Surrogate-model predictions

Interstitial F carrying total charge +1 in Al2O3 in C2/m (θ-phase) was studied in ML-predicted r2SCAN, where its diffusion barrier equals 1.31 eV.

Within surrogate HSE06, the B_C-S_Si pair in 3C-SiC is found to have a binding energy of the +1 complex of 2.22 eV.

Boron substituting for hafnium next to a calcium atom occupying a hafnium site in baddeleyite-type HfO2 was studied in ML-estimated HSE06, where its complex binding energy, B_Hf(+1) + Ca_Hf(0) → B_Hf–Ca_Hf(+1) equals 1.62 eV.

Within ML-HSE06, the nearest-neighbour pair of the F interstitial and one C atom in place of a host Ga atom in wurtzite GaN is found to have a binding energy, neutral complex from neutral partners of 4.01 eV.